formula	symmetry	functional	remark	predicted band gap [eV]
O8PuTa2U	P2_1/c	ML-DFT-HSE06	-	1.06
AgAs2Ho3PSe2	F-43m	ML-DFT-HSE06	4f levels left out	0.00
Sr5CaIn5O11	Cmmm	ML-DFT-HSE06	-	0.59
PtVS2	R-3m	ML-DFT-HSE06	-	0.00